These calculated values have been blurred a little, so none is exact

The Ba-on-Hf substitution in the first coordination shell of interstitial Cu in monoclinic HfO2 was studied in approximate HSE06, where its energy lowering upon pairing, Ba_Hf(-2) + Cu_i(+1) → Ba_Hf–Cu_i(-1) equals 0.96 eV.